Task: estimate the ML-DD-RSH-CAM result for H at an interstitial site in Sc3GaO6 (space group Ia-3) (remark: further charges may be stable).
Answer: (+/0) thermodynamic transition level above the valence band edge 5.11 eV

Q: What does ML-r²SCAN with HSE06 band edges give for a PtSb contact to SiGe (110) (remark: this method failed a lab check)?
A: The electron injection barrier is 0.85 eV.

Q: What does ML-r²SCAN+rVV10 give for Se-Sb-Ag-Ge glass (17 at.% Sb, 5 at.% Ag and 2 at.% Ge, balance Se) (remark: a learned potential made the glass)?
A: The formation energy relative to the pure elements is -0.03 eV per atom.

Q: What does ML-r²SCAN+rVV10 give for amorphous Ge23Se65Te12 (remark: a learned potential made the glass)?
A: The E is 14.2 GPa.

Task: estimate the ML-r2SCAN result for Au2SnSb (space group Pmmm).
Answer: plasma energy ħω_p 8.73 eV

Task: estimate the ML-r²SCAN+rVV10 result for Cu3P36H24BrN6Cl2 (space group C2/m).
Answer: incompressibility 18.5 GPa

Q: What does ML-r2SCAN give for CaTa6C3S6 (space group R3m)?
A: The ρ(300 K) is 74 μΩ-cm.

Q: What does ML-r2SCAN give for Sc3VGa8Pd28 (space group P-3)?
A: The plasma energy ħω_p is 2.63 eV.

Task: estimate the ML model of a dielectric-dependent hybrid with spin–orbit coupling result for β-AlIn0.25Ga0.75O3/β-Al1.5In0.5O3 on β-Al0.75Ga1.25O3(001) (remark: this method failed a lab check).
Answer: VBM of β-AlIn0.25Ga0.75O3 relative to β-Al1.5In0.5O3 0.08 eV

Q: What does ML-r2SCAN give for Au3Mg in contact with amorphous ZrO2 (remark: a learned potential made the glass)?
A: The unrelaxed Wad is 1.50 J/m^2.

Q: What does ML-r²SCAN+rVV10 give for a two-layer NiTiTe3 slab (remark: this method failed a lab check)?
A: The separation energy per unit area is 0.362 J/m^2.

Task: estimate the ML-r2SCAN result for Ba3TiO5 (space group P-1).
Answer: static relative permittivity 19.8

Q: What does ML-r2SCAN give for CaGaSnO6 (space group P-43m) (remark: without LO-TO splitting)?
A: The ω_max(Γ) is 766 cm-1.

Q: What does ML-r2SCAN give for LiNiP (space group P4/nmm)?
A: The estimated bandgap energy is 0.00 eV.

Q: What does ML-DD-r²SCANH with spin-orbit coupling give for InAlP12N22 (space group Pm)?
A: The estimated bandgap energy is 4.52 eV.

Task: estimate the ML-r2SCAN result for Sn3GeTe4O20 (space group C2/c).
Answer: shear modulus 91 GPa